Estimated by a model fitted to DFT

At the surrogate HSE06 level, an Y_Mo substitution paired with Zn replacing a Mo atom in bulk 2H-MoS2 shows a binding energy (positive if they attract) (Y_Mo(-1) + Zn_Mo(0) + h⁺ → Y_Mo–Zn_Mo(0)) of 0.91 eV.
According to surrogate HSE06, K on Hf's site next to interstitial Ni in monoclinic HfO2 has a binding energy, neutral complex from neutral partners of 4.91 eV.
According to surrogate HSE06, substitutional Ag on the Ga site immediately neighbouring the Sn-on-Ga substitution in zinc-blende GaAs has a binding energy of the pair in charge state -1 of 0.55 eV.